Machine-learning estimates, not calculations

Task: estimate the estimated r²SCAN+rVV10 result for hexagonal close-packed Lu(10-10) deposited on tetragonal ZrAl$_{3}$(001).
Answer: work per unit area to separate the interface into two free surfaces 2.98 J m⁻²

Q: What does estimated r²SCAN+rVV10 give for Fm-3m YSe(100) on R-3c Zr3O(0001)?
A: The work per unit area to separate the interface into two free surfaces is 1.9 J m⁻².

Q: What does estimated r²SCAN+rVV10 give for hexagonal CdSe(11-20) deposited on vacancy-ordered double perovskite Cs$_{2}$ZrCl$_{6}$(100)?
A: The work per unit area to separate the interface into two free surfaces is 0.21 J m⁻².

Q: What does estimated r²SCAN+rVV10 give for Fm-3m CdF2(110) on Fm-3m BaO(100)?
A: The work per unit area to separate the interface into two free surfaces is 0.92 J m⁻².

Task: estimate the estimated r²SCAN+rVV10 result for hexagonal Tc(0001) deposited on TiO$_{2}$(110) [P4$_{2}$/mnm] (remark: this method failed a lab check: work of separation).
Answer: work per unit area to separate the interface into two free surfaces 1.72 J m⁻²

Q: What does estimated r²SCAN+rVV10 give for monoclinic Ni$_{3}$Sn$_{4}$(001) deposited on GaSe(0001) [P6$_{3}$/mmc] (remark: this method failed a lab check: work of separation)?
A: The work per unit area to separate the interface into two free surfaces is 0.39 J m⁻².

Q: What does estimated r²SCAN+rVV10 give for rhombohedral CaCN$_{2}$(01-12) deposited on tetragonal ZnSnP$_{2}$(100)?
A: The work per unit area to separate the interface into two free surfaces is 0.28 J m⁻².

Q: What does estimated r²SCAN+rVV10 give for orthorhombic PdSe$_{2}$(001) deposited on orthorhombic SrN$_{6}$(001)?
A: The work per unit area to separate the interface into two free surfaces is 0.23 J m⁻².